Estimated by a model fitted to DFT

{"compound": "P63/mmc Ru(0001) on Fm-3m Ba2MgWO6(100)", "method": "ML-estimated r²SCAN+rVV10", "remark": "this method failed a lab check: work of separation", "W_sep [J/m2]": 1.63}